The numbers that follow are not calculations or measurements: all are machine-learned estimates of what the specified method would give. Some random noise has been added.

The defect-defect binding energy for the S adatom and a single Al adatom in adjacent positions in the monolayer MoS2 lattice (remark: all defects neutral), according to surrogate HSE06, is 2.6 eV.
If surrogate HSE06 is used for a complex of a single Ru atom replacing Ge and a single Sn atom replacing Ge at nearest-neighbour separation in Ge (Fd-3m), the resulting binding energy (energy released when two neutral defects form a neutral pair) is -0.2 eV.
Note on the Sb_Zr substitutional defect next to one P atom in place of a host O atom in ZrSiO4 (I41/amd): defect-pair binding energy (all species neutral, positive for attraction) with surrogate HSE06 is about 5.0 eV.
Density functional theory with surrogate HSE06 puts the pair binding energy for the first-neighbour pair formed by the Sb-on-N substitution and the C-on-B substitution in bulk hexagonal BN (remark: all defects neutral) at 1.0 eV.
Within surrogate HSE06, the binding energy (cost of moving the two defects far apart, all species neutral) for a single Ag atom replacing Sc and an interstitial H atom in adjacent positions in the Sc2O3 lattice comes to 4.7 eV.
Result for an interstitial Pt atom with one Ti atom in an interstitial position as its nearest neighbour in Ge (Fd-3m), surrogate HSE06 level, neutral complex binding energy: about 0.9 eV.
Density functional theory with surrogate HSE06 puts the pair binding strength (energy by which the neutral pair lies below its separate neutral constituents) for a defect pair in monolayer MoSe2 with an extra Al atom on the monolayer next to Sn on the Mo sublattice at 2.6 eV.
We report the surrogate r2SCAN+rVV10 work of separation for the Rh(111)/cubic perovskite-type KTaO3(110) boundary decorated with 0.55 ML of Ti (remark: this method failed a lab check: a work of adhesion's change between two substrates) as 2.71 J/m2.
Result for the Zr_i defect sitting between the Hf5Ge3 (Mn5Si3 type) film and the Si(001) surface (remark: an idealized interface), surrogate r2SCAN level, interfacial segregation energy: -4.1 eV.
Result for an extra Ag atom between lattice sites at the interface of SiGe(001) with an overlayer of amorphous HfO1.22N0.52 (remark: an idealized interface; a learned potential made the glass), surrogate r2SCAN level, best-site segregation energy: -1.37 eV.
The surrogate HSE06 pair binding energy (neutral charge states, negative if unbound) for O at a site normally held by Si and an extra Fe atom between lattice sites side by side in SiGe, ordered as zinc blende (the real alloy is random) is about 1.66 eV.
Property: pair dissociation energy (energy needed to split the neutral pair into isolated neutral defects); system: an interstitial Fe atom in the first coordination shell of the Ge vacancy in quartz-type GeO2; surrogate HSE06 value: 10.2 eV.
For a cluster of two Ge substituted next to a vacancy in Si (Fd-3m) with the Zr_i defect attached, surrogate HSE06 gives the attachment energy (one extra neutral interstitial joining a neutral cluster, positive if bound) as 3.2 eV.
